Machine-learning estimates, not calculations

At the ML-estimated r2SCAN+rVV10 level, tin (100) (I4_1/amd) on Ba3As2O8 (0001) (R-3m) (remark: this method failed a lab check: work of separation) shows an ideal work of separation of 0.32 J/m^2.
According to ML-estimated r2SCAN+rVV10, gallium (010) bonded to nickel monosilicide (111) (remark: this method has passed no lab check, and failed one on pairs that react) has an ideal work of separation of 2.37 J/m^2.
At the ML-estimated r2SCAN+rVV10 level, iridium oxide (110) (P4_2/mnm) on chromium sulfide bromide (001) (Pmmn) (remark: this method failed a lab check: work of separation) shows an ideal work of separation of 0.34 J/m^2.
At the ML-estimated r2SCAN+rVV10 level, carbon (100) (Fd-3m) on gold(I) bromide (001) (P4_2/ncm) shows an ideal work of separation of 0.45 J/m^2.
According to ML-estimated r2SCAN+rVV10, lead(II) oxide (100) (Pbcm) on germanium dioxide (10-10) (P3_121) has an ideal work of separation of 0.97 J/m^2.
At the ML-estimated r2SCAN+rVV10 level, P-6m2 MoP(10-10) on Pnma Nb2C(100) shows an ideal work of separation of 3.82 J/m^2.
At the ML-estimated r2SCAN+rVV10 level, Fm-3m Au(110) on Pm-3m Mg3NF3(100) (remark: this method failed a lab check: work of separation) shows an ideal work of separation of 1.26 J/m^2.
At the ML-estimated r2SCAN+rVV10 level, CuZn (110) bonded to thorium dioxide (111) (remark: this method failed a lab check: a work of adhesion's change between two substrates) shows an ideal work of separation of 0.76 J/m^2.
At the ML-estimated r2SCAN+rVV10 level, P4/mmm FeNi(101) on Pnma PdSi(101) shows an ideal work of separation of 3.35 J/m^2.
At the ML-estimated r2SCAN+rVV10 level, indium (101) bonded to vanadium disilicide (0001) (remark: this method has passed no lab check, and failed one on pairs that react) shows an ideal work of separation of 1.64 J/m^2.
At the ML-estimated r2SCAN+rVV10 level, zirconium trialuminide (101) (I4/mmm) on vanadium aluminum carbide (0001) (P6_3/mmc) shows an ideal work of separation of 3.75 J/m^2.
According to ML-estimated r2SCAN+rVV10, tin (100) bonded to zinc gallate (001) (remark: this method failed a lab check: a work of adhesion's change between two substrates) has an ideal work of separation of 0.76 J/m^2.
According to ML-estimated r2SCAN+rVV10, iron diphosphide (001) (Pnnm) on InGaO3 (0001) (P6_3/mmc) has an ideal work of separation of 1.59 J/m^2.
At the ML-estimated r2SCAN+rVV10 level, molybdenum disilicide (001) (I4/mmm) on calcium oxide (100) (Fm-3m) (remark: this method failed a lab check: work of separation) shows an ideal work of separation of 0.88 J/m^2.
According to ML-estimated r2SCAN+rVV10, CoGa (110) (Pm-3m) on niobium diboride (0001) (P6/mmm) has an ideal work of separation of 4.67 J/m^2.
At the ML-estimated r2SCAN+rVV10 level, gallium arsenide (110) (F-43m) on KNdS2 (0001) (R-3m) shows an ideal work of separation of 0.25 J/m^2.
According to ML-estimated r2SCAN+rVV10, P63/mmc Pm(0001) on Fd-3m PrPt2(110) has an ideal work of separation of 3.18 J/m^2.
According to ML-estimated r2SCAN+rVV10, Fm-3m ThN(100) on Fd-3m Fe3O4(100) has an ideal work of separation of 2.93 J/m^2.
At the ML-estimated r2SCAN+rVV10 level, Ta4AlC3 (0001) (P6_3/mmc) on SrTl (111) (Pm-3m) shows an ideal work of separation of 2.29 J/m^2.
At the ML-estimated r2SCAN+rVV10 level, copper indium sulfide (101) (I-42d) on RbDyO2 (10-14) (R-3m) shows an ideal work of separation of 0.65 J/m^2.
According to ML-estimated r2SCAN+rVV10, tantalum hemicarbide (0001) (P-3m1) on lanthanum aluminate (0001) (R-3c) (remark: this method failed a lab check: work of separation) has an ideal work of separation of 1.25 J/m^2.
According to ML-estimated r2SCAN+rVV10, Immm Na2PtO2(001) on P42/m PdS(101) has an ideal work of separation of 0.93 J/m^2.
At the ML-estimated r2SCAN+rVV10 level, Ti3Se4 (10-10) (P6_3/m) on titanium trialuminide (101) (I4/mmm) shows an ideal work of separation of 1.81 J/m^2.
According to ML-estimated r2SCAN+rVV10, Fm-3m MgO(100) on P42/mnm FeGa3(101) has an ideal work of separation of 0.64 J/m^2.
At the ML-estimated r2SCAN+rVV10 level, I4/mmm TiGa3(001) on Pm-3m HfRu(100) shows an ideal work of separation of 4.34 J/m^2.
According to ML-estimated r2SCAN+rVV10, zirconia (110) (Fm-3m) on Ba3As14 (010) (P2_1/c) has an ideal work of separation of 0.5 J/m^2.
At the ML-estimated r2SCAN+rVV10 level, yttrium monosilicide (001) (Cmcm) on Zr2InN (0001) (P6_3/mmc) shows an ideal work of separation of 2.77 J/m^2.
According to ML-estimated r2SCAN+rVV10, Pmmn TaNi3(010) on Pm-3m LaCd(100) has an ideal work of separation of 3.71 J/m^2.
According to ML-estimated r2SCAN+rVV10, BaNbO3 (100) (Pm-3m) on niobium arsenide (001) (I4_1md) has an ideal work of separation of 3.1 J/m^2.
According to ML-estimated r2SCAN+rVV10, Cu3Au (100) (Pm-3m) on germanium selenide (001) (Pnma) (remark: this method failed a lab check: work of separation) has an ideal work of separation of 1.63 J/m^2.
According to ML-estimated r2SCAN+rVV10, Zr5Al3C (10-10) (P6_3/mcm) on iron(II,III) oxide (110) (Fd-3m) has an ideal work of separation of 2.83 J/m^2.
According to ML-estimated r2SCAN+rVV10, Pm-3m Ni3Si(100) on Fm-3m Pd(100) has an ideal work of separation of 4.62 J/m^2.